Estimates for ideal, clean interfaces

{"formula": "film of Ge(111) [Fd-3m] on TbN(100) [Fm-3m]", "xc": "surrogate r2SCAN+rVV10", "work per unit area to separate the interface into two free surfaces [J/m²]": 1.33}
{"formula": "Pmmn Cu3Al(100) on P-3m1 Ba3MgNb2O9(11-20)", "xc": "surrogate r2SCAN+rVV10", "remark": "this method failed a lab check: work of separation", "work per unit area to separate the interface into two free surfaces [J/m²]": 1.12}
{"formula": "film of ZnS(110) [F-43m] on CaTiO3(001) [Pnma]", "xc": "surrogate r2SCAN+rVV10", "work per unit area to separate the interface into two free surfaces [J/m²]": 1.04}
{"formula": "film of BN(111)A [F-43m] on SrHBr(001) [P4/nmm]", "xc": "surrogate r2SCAN+rVV10", "work per unit area to separate the interface into two free surfaces [J/m²]": 0.65}
{"formula": "film of NdHg(100) [Pm-3m] on LaCuO3(10-14) [R-3c]", "xc": "surrogate r2SCAN+rVV10", "work per unit area to separate the interface into two free surfaces [J/m²]": 5.4}
{"formula": "film of AgLaOS(001) [P4/nmm] on Sr3Sn2O7(100) [Cmcm]", "xc": "surrogate r2SCAN+rVV10", "work per unit area to separate the interface into two free surfaces [J/m²]": 1.31}
{"formula": "film of SrN2O6(110) [Pa-3] on CeO2(110) [Fm-3m]", "xc": "surrogate r2SCAN+rVV10", "work per unit area to separate the interface into two free surfaces [J/m²]": 0.64}
{"formula": "film of InGaSb2(001) [P-4m2] [zincblende (100)] on SnF4(001) [I4/mmm]", "xc": "surrogate r2SCAN+rVV10", "work per unit area to separate the interface into two free surfaces [J/m²]": 0.36}
{"formula": "P63/mmc Tc(10-10) on I4/mcm Ta2Ni(110)", "xc": "surrogate r2SCAN+rVV10", "work per unit area to separate the interface into two free surfaces [J/m²]": 5.87}
{"formula": "film of Y5Ge3(10-10) [P63/mcm] on Ni3P(110) [I-4]", "xc": "surrogate r2SCAN+rVV10", "work per unit area to separate the interface into two free surfaces [J/m²]": 2.81}
{"formula": "film of NiSb(0001) [P63/mmc] on InTaO4(110) [P2/c]", "xc": "surrogate r2SCAN+rVV10", "remark": "this method failed a lab check: work of separation", "work per unit area to separate the interface into two free surfaces [J/m²]": 1.73}
{"formula": "P-3m1 Ta2C(0001) on R-3m TlErS2(0001)", "xc": "surrogate r2SCAN+rVV10", "remark": "this method failed a lab check: work of separation", "work per unit area to separate the interface into two free surfaces [J/m²]": 1.15}